Machine-learning estimates for possibly hypothetical materials (not first-principles results)

ML-r²SCAN+rVV10 run on NaKSn2Se2 (Pna21) finished: formation enthalpy with spin-orbit coupling = -0.79 eV/atom
ML-DFT-r2SCAN run on PdPt3Ga4 (Cmc21) finished: formation enthalpy with spin-orbit coupling = -0.66 eV/atom